Surrogate-model predictions

monoclinic HfO₂ (P2₁/c), copper-nitrogen pair (Cuᵢ–Nᵢ) / estimated HSE06 (remark: shallow levels aren't counted) / (5+/4+) transition level above the valence band 0.53 eV